Properties predicted by machine learning for known or invented materials (not calculations):

ML-r2SCAN with HSE06's shift run on amorphous La52Si48 oxide (remark: a learned potential made the glass; this method failed a lab check) finished: refractive index at 633 nm = 1.825
ML-DFT (r2SCAN) run on WSiP3 (P63/mmc) finished: mean sound speed = 3.05 km/s
ML-r2SCAN+rVV10 run on Bi2Te3 (bismuth(III) telluride) (R-3m), neutral Te-site vacancy, Te-rich conditions finished: unrelaxed formation energy = 2.08 eV
ML-DFT (r2SCAN) run on C14H4S12 (P-1), neutral S vacancy, S-rich finished: unrelaxed formation energy = 1.98 eV
ML-DFT (r2SCAN) run on Co2ZnSiTeS3 (Cm), at 300 K finished: median lifetime (heat carriers) = 36.6 ps
ML-hybrid DFT (HSE06) run on TlMg3GaO6 (R3m) finished: predicted least direct gap with spin-orbit coupling = 2.75 eV
ML-r2SCAN+rVV10 run on C14H20N2KO2P (Cc) finished: Debye temperature = 296 K
ML-DFT (r2SCAN) run on Sc3WMo2C6 (P2) finished: universal anisotropy index = 0.072
ML-r2SCAN+rVV10 run on K3BrCl2 (P21212) finished: predicted gap slope with log volume = -3.14 eV
ML-DFT (r2SCAN) run on HoBi2O4Cl (P4/mmm), evaluated at temperature T = 300 K finished: frequency below which heat is carried (90%) = 297 cm-1
ML-DFT (r2SCAN) run on CaRuPbP2 (I-4m2) finished: interband ε2 (3 eV) = 12.7
ML-r2SCAN+rVV10 run on ZnCuSb2Pt3 (Ama2) finished: wavelength (dip in reflectance) = 486 nm